These calculated values have been blurred a little, so none is exact

1. monoclinic HfO2, nearest-neighbor pair of an O vacancy and a vacancy on the O site: approximate HSE06 binding energy for v_O(-2) + v_O(-1) → v_O–v_O(-3) 0.49 eV
2. InGaZnO4 [P2/m], Li_Zn substitutional defect in the first coordination shell of an empty Ga lattice site, an ordered alloy: approximate HSE06 (remark: Li_Zn–v_Ga(0) can rearrange into a lower defect; Li_Zn–v_Ga can rearrange into a lower defect; the host may rearrange around v_Ga(0); v_Ga can rearrange into a lower defect) neutral-state association energy 1.47 eV